Crystal	Symmetry	Theory	Remark	Result
MgₓZn₁₋ₓO (x = 0.375)/AlₓGa₁₋ₓN (x = 0.75) on In₀.₃₁₂₅Al₀.₆₈₇₅N(0001)	-	ML-HSE06 + spin-orbit coupling	this method failed a lab check	electron barrier from the first layer into the second 0.66 eV
SiNbN₃	#4	ML-r²SCAN	without LO-TO splitting	top optical phonon 1063 cm⁻¹